# Approximate values from a learned model for possibly hypothetical materials (not first-principles results)

formula  symmetry  method  remark  result
Sn(100)–Si-terminated X1 oxyorthosilicate-type La₂SiO₅(010) interface  -  ML-r2SCAN+rVV10  this method failed a lab check  equilibrium contact angle 96 degrees
Au₈B  #139  ML-r2SCAN  -  vF,rms 9.1 ×10⁵ m/s
LaRh(010) [Cmcm] with a Mo(110) [Im-3m] overlayer  -  ML-r2SCAN+rVV10  -  work function difference (Mo minus LaRh) 1.89 eV
BaAgAuCoSe4  C2  ML-r2SCAN+rVV10 and r2SCAN  -  maximum longitudinal piezoelectric strain constant 13.2 pC/N
B₂BaCu₂S₂Se₂  #215  ML-r2SCAN+rVV10 and r2SCAN  -  intensity of the strongest IR band 1576 km/mol
Ba₂SnTe₃  #164  ML-r2SCAN+rVV10  -  pressure derivative of the band gap -22 meV/GPa
K2TlUCl6  R3  ML-r2SCAN+U shifted to the HSE06 gap  -  predicted absorption onset energy minus bandgap 0.037 eV
Ra4CaF10  I4/m  ML-r2SCAN  -  vibrational contribution to the free energy at 1000 K -387 meV/atom